Machine-learning estimates for materials that may not exist (not calculations):

an ML model of a dielectric-dependent hybrid + spin-orbit coupling run on LaAl0.75Sc0.25O3/BaZrO3 on Ba0.5Pb0.5TiO3(001) (remark: this method failed a lab check) finished: valence band offset (LaAl0.75Sc0.25O3 relative to BaZrO3) = 0.39 eV